Neural-network predictions for possibly hypothetical materials (not simulated directly):

Calculations on VCrSi4 (space group P-3, no. 147) with ML-r2SCAN+rVV10 yield a shear modulus of 152 GPa.
Calculations on C17H38N4O3 (space group P1, no. 1) with ML-DFT-r2SCAN yield a shear modulus of 5.5 GPa.